# Estimates from a network trained on simulations for materials that may not exist (not calculations)

- tetragonal Nb4MnSi3 (No. 140): ML-r²SCAN shear modulus 111 GPa
- monoclinic Sr2AuZn2 (No. 12): ML-r²SCAN shear modulus 13.1 GPa
- rhombohedral Ca3La2Ni7 (No. 160): ML-r²SCAN shear modulus 23.6 GPa
- orthorhombic Sr2Ca3Ni5F20 (No. 38): ML-r2SCAN+U shear modulus 37.3 GPa